Surrogate-model predictions

LiF (100) [Fm-3m]/SnO (001) [P4/nmm] interface / ML-predicted r2SCAN+rVV10 / W_sep 0.21 J/m2
Pnma HfSi(110) on Fd-3m Si(110) / ML-predicted r2SCAN+rVV10 (remark: this method failed a lab check: work of separation) / W_sep 2.59 J/m2
Cu3Au(111) on Ti-ended Ti3SiC2(0001) (312 MAX structure) / ML-predicted r2SCAN+rVV10 (remark: this method has passed no lab check, and failed one on pairs that react) / W_sep 4.05 J/m2
W (110) [Im-3m]/SrAl4O7 (001) [C2/c] interface / ML-predicted r2SCAN+rVV10 (remark: this method failed a lab check: work of separation) / W_sep 2.34 J/m2
Fm-3m K2Te(110) on Fm-3m CsF(110) / ML-predicted r2SCAN+rVV10 / W_sep 0.53 J/m2
Zr3O (0001) [R-3c]/TiSi2 (001) [Fddd] interface / ML-predicted r2SCAN+rVV10 / W_sep 4.03 J/m2
Ni (001)/molybdite-type MoO3 (100) stack / ML-predicted r2SCAN+rVV10 (remark: this method failed a lab check: a work of adhesion's change between two substrates) / W_sep 1.65 J/m2
Co (10-11) [P63/mmc]/Zr3AlN (010) [Cmcm] interface / ML-predicted r2SCAN+rVV10 / W_sep 4.46 J/m2
CoSi (110) [P213]/LaPt2 (110) [Fd-3m] interface / ML-predicted r2SCAN+rVV10 / W_sep 3.17 J/m2
Ru (0001)/anti-rutile-type Ti2N (111) stack / ML-predicted r2SCAN+rVV10 (remark: this method has passed no lab check, and failed one on pairs that react) / W_sep 4.02 J/m2
SrMg (110) [Pm-3m]/AlGaAs2 (100) [P-4m2] [zincblende (110)] interface / ML-predicted r2SCAN+rVV10 (remark: this method failed a lab check: work of separation) / W_sep 1.81 J/m2
Ti2InN (0001) [P63/mmc]/Rh (110) [Fm-3m] interface / ML-predicted r2SCAN+rVV10 / W_sep 6.05 J/m2